| crystal | symmetry | system | method | workfunction [eV] |
|---|---|---|---|---|
| (40-1) Hf<sub>10</sub>InAgSn<sub>3</sub>Pd<sub>3</sub> surface | C2/m, No. 12 | - | ML-DFT-r2SCAN | 4.03 |
| (11-22) Sc<sub>3</sub>Ge<sub>3</sub>Al<sub>2</sub> surface | P6<sub>3</sub>/mcm, No. 193 | - | ML-DFT-r2SCAN | 3.96 |
| (102) P<sub>3</sub>Te surface | P4/mmm, No. 123 | - | ML-r2SCAN+rVV10 | 4.63 |
| CuPdAs | P4/nmm | (101) surface | ML-DFT-r2SCAN | 4.80 |